Compound, Space group, System, Theory, Valence band maximum below the vacuum level [eV]
K3Na(SeO4)2, C2/c, "(100) surface, from the bulk band edges", ML-hybrid DFT (HSE06), 6.78
CaSiO3, "P-1, #2", "(001) facet, from the bulk band edges", ML-hybrid DFT (HSE06), 7.29